{"compound": "K(110)/PtCoO2(01−12) (delafossite structure) interface", "method": "ML-r²SCAN+rVV10", "remark": "this method failed a lab check", "work of separation [J m⁻²]": 1.5}